Machine-learning estimates, not calculations

ferroelectric orthorhombic hafnium oxide, substitutional copper on the hafnium site paired with substitutional indium on the hafnium site (Cu_Hf–In_Hf) by ML-predicted hybrid DFT (HSE06) (remark: shallow levels aren't counted) => (+1/0) level relative to the valence band maximum 0.61 eV